Surrogate-model predictions

1. Pb (001) in contact with AlN (11−20): estimated r2SCAN+rVV10 (remark: this method failed its lab check) interfacial cleavage energy 0.68 J/m²
2. Immm LiC (011) with a P-3m1 MgBe₂N₂ (10-11) overlayer: estimated r2SCAN+rVV10 work of separation (WoS) 0.67 J/m²
3. R-3m CuCrO2(11-20) on R-3c Ga2O3(0001): estimated r2SCAN+rVV10 work of separation (WoS) 1.58 J/m²
4. I4₁md NbAs (001) with a Pm-3m MgPd (110) overlayer: estimated r2SCAN+rVV10 work of separation (WoS) 3.05 J/m²
5. Pnma YFeO₃ (100) with a Fd-3m LaRh₂ (110) overlayer: estimated r2SCAN+rVV10 (remark: this method failed a lab check: work of separation) work of separation (WoS) 2.61 J/m²
6. I222 Ag₂BaSnS₄ (010) with an I4/mmm Sr₄As₂O (110) overlayer: estimated r2SCAN+rVV10 work of separation (WoS) 0.59 J/m²
7. Cmcm ScSi(111) on I4/mmm MoSi2(001): estimated r2SCAN+rVV10 work of separation (WoS) 2.61 J/m²
8. F-43m NbFeSb (100) with a P4/mmm CuAu (001) overlayer: estimated r2SCAN+rVV10 (remark: this method failed a lab check: work of separation) work of separation (WoS) 2.93 J/m²
9. P6₃/mmc Mg (10-10) with a C2/c Pd₅B₂ (100) overlayer: estimated r2SCAN+rVV10 work of separation (WoS) 3.02 J/m²
10. I-42d ZnSnSb₂ (110) with a F-43m ScPtSb (110) overlayer: estimated r2SCAN+rVV10 work of separation (WoS) 1.78 J/m²
11. P6₃mc ZnO (10-10) with a Pcca BiGaO₃ (010) overlayer: estimated r2SCAN+rVV10 work of separation (WoS) 0.69 J/m²
12. R3m MoS₂ (0001) with a P3₁21 IrGe₄ (0001) overlayer: estimated r2SCAN+rVV10 (remark: this method failed a lab check: work of separation) work of separation (WoS) 0.63 J/m²
13. F-43m BP(110) on Pnma BaSi2O5(100): estimated r2SCAN+rVV10 work of separation (WoS) 0.3 J/m²
14. Pm-3m MgPd(111) on Im-3m V(110): estimated r2SCAN+rVV10 work of separation (WoS) 3.51 J/m²
15. Ni (001) in contact with CoSi (110): estimated r2SCAN+rVV10 (remark: this method has passed no lab check, and failed one on pairs that react) interfacial cleavage energy 4.18 J/m²
16. P63mc MoN(10-10) on Cmc21 Bi2GeO5(100): estimated r2SCAN+rVV10 (remark: this method failed a lab check: work of separation) work of separation (WoS) 1.62 J/m²
17. C2/m MnPS₃ (001) with a Fm-3m HfB₁₂ (111) overlayer: estimated r2SCAN+rVV10 (remark: this method failed a lab check: work of separation) work of separation (WoS) 1.17 J/m²
18. Im-3m Mo (110) with a Pm-3m Sr₃SnO (110) overlayer: estimated r2SCAN+rVV10 work of separation (WoS) 1.39 J/m²
19. P-31m BaSb₂O₆ (10-12) with a Pm-3m YbIn (110) overlayer: estimated r2SCAN+rVV10 (remark: this method failed a lab check: work of separation) work of separation (WoS) 2.72 J/m²
20. I4/mcm Zr2Si(211) on P-6m2 MoP(10-11): estimated r2SCAN+rVV10 work of separation (WoS) 3.68 J/m²
21. Pm-3m YMg(100) on P63/mmc Hf(0001): estimated r2SCAN+rVV10 work of separation (WoS) 2.64 J/m²
22. I4₁/a CaMoO₄ (112) with a Pm-3m TiRe (111) overlayer: estimated r2SCAN+rVV10 (remark: this method failed a lab check: work of separation) work of separation (WoS) 1.96 J/m²
23. Pmn2₁ TaIrTe₄ (001) with a P4/mmm FePt (100) overlayer: estimated r2SCAN+rVV10 work of separation (WoS) 1.58 J/m²
24. P4/mbm Nb3Si2(100) on P42/mnm MoO2(100): estimated r2SCAN+rVV10 work of separation (WoS) 2.46 J/m²